Machine-learning estimates for real and hypothetical materials

When InSb2S in P21/m is calculated with ML-r2SCAN+rVV10, the interband ε_2 at 1.25 eV is 16.
We ran ML-DFT-r2SCAN on PtAu2La4 in Pmmm and found that its interband ε_2 at 1.25 eV is 30.
When the Sr-Hg-Zn compound SrHgZn₄ in P-6m2 is calculated with ML-DFT-r2SCAN, the interband ε_2 at 1.25 eV is 22.
We ran ML-DFT-r2SCAN on Ca₃Zn₂Ga₃FeIr₃ in Pmm2 and found that its interband ε_2 at 1.25 eV is 30.
We ran ML-DFT-r2SCAN on the Ca-Zn-Al compound Ca₂Zn₂Al in Amm2 and found that its interband ε_2 at 1.25 eV is 25.
We ran ML-DFT-r2SCAN on palladium titanium selenide (PdTi₃Se₆) in R-3 and found that its interband ε_2 at 1.25 eV is 17.
When Mg2Ni6SiPd in R-3m is calculated with ML-DFT-r2SCAN, the interband ε_2 at 1.25 eV is 36.
We ran ML-DFT-r2SCAN on iridium tantalum niobium carbide (Ir₂TaNbC₄) in P2/m and found that its interband ε_2 at 1.25 eV is 20.
We ran ML-DFT-r2SCAN on the Y-Pd-Pt compound Y₃Pd₃Pt₈ in Immm and found that its interband ε_2 at 1.25 eV is 36.
We ran ML-DFT-r2SCAN on the Ba-Mg-Zn compound Ba₄MgZn in P4/mmm and found that its interband ε_2 at 1.25 eV is 19.
We ran ML-DFT-r2SCAN on the V-Cr-Pd-Pt compound VCrPd₄Pt₄ in R3m and found that its interband ε_2 at 1.25 eV is 49.
We ran ML-DFT-r2SCAN on the Ba-Mg-Sn compound BaMg₆Sn₂ in P4/mmm and found that its interband ε_2 at 1.25 eV is 36.
We ran ML-DFT-r2SCAN on the La-Ag-Pt compound LaAgPt in P-6m2 and found that its interband ε_2 at 1.25 eV is 20.
When Ba₈Ca₄Al₃Zn₆Cu₆ in Cc is calculated with ML-DFT-r2SCAN, the interband ε_2 at 1.25 eV is 28.
We ran ML-DFT-r2SCAN on the Pr-Ni-Ag-Rh compound Pr₈Ni₅₀Ag₃Rh₁₂ in R32 and found that its interband ε_2 at 1.25 eV is 40.
When the Ca-Mg-Sc-Pd compound Ca₂Mg₁₅ScPd₆ in Immm is calculated with ML-DFT-r2SCAN, the interband ε_2 at 1.25 eV is 23.
We ran ML-DFT-r2SCAN on rhodium hafnium silicide (Rh₂HfSi) in P1 and found that its interband ε_2 at 1.25 eV is 25.
When LaCaAu2P2 in P-3m1 is calculated with ML-DFT-r2SCAN, the interband ε_2 at 1.25 eV is 7.
When Zr3Au7 in C2/m is calculated with ML-DFT-r2SCAN, the interband ε_2 at 1.25 eV is 25.
When the Y-Pd-Ag compound Y₂Pd₄Ag₃ in Pma2 is calculated with ML-DFT-r2SCAN, the interband ε_2 at 1.25 eV is 23.
When hafnium niobium tin antimonide (HfNbSn₂Sb₂) in P4mm is calculated with ML-DFT-r2SCAN, the interband ε_2 at 1.25 eV is 16.
When the Sr-Mg-Pr compound Sr₂Mg₃Pr₂ in C2/m is calculated with ML-DFT-r2SCAN, the interband ε_2 at 1.25 eV is 25.
We ran ML-DFT-r2SCAN on SbPtAuAl₂ in P4/nmm and found that its interband ε_2 at 1.25 eV is 25.
We ran ML-DFT-r2SCAN on the Al-In-Au compound Al₃InAu₂ in P6/mmm and found that its interband ε_2 at 1.25 eV is 27.
We ran ML-DFT-r2SCAN on the Y-Pd-Ga compound YPd₂Ga₂ in I4/mmm and found that its interband ε_2 at 1.25 eV is 21.
We ran ML-DFT-r2SCAN on the Sn-Mn-Rh compound Sn₂MnRh in P4/mmm and found that its interband ε_2 at 1.25 eV is 29.
When NbV₂SnTe₈Mo in P4/mmm is calculated with ML-DFT-r2SCAN, the interband ε_2 at 1.25 eV is 12.
We ran ML-DFT-r2SCAN on Ta3V2Ru in P4/mmm and found that its interband ε_2 at 1.25 eV is 32.
When La₈GeP₃Te₄ in R-3m is calculated with ML-r2SCAN+rVV10, the interband ε_2 at 1.25 eV is 2.5.
We ran ML-DFT-r2SCAN on the Sc-Fe-Pd compound ScFe₂Pd₄ in Im-3m and found that its interband ε_2 at 1.25 eV is 28.
We ran ML-DFT-r2SCAN on the Sc-Co-Mg compound Sc₃Co₂Mg₃ in P-62m and found that its interband ε_2 at 1.25 eV is 30.
We ran ML-DFT-r2SCAN on palladium germanide (PdGe₆) in Cmcm and found that its interband ε_2 at 1.25 eV is 31.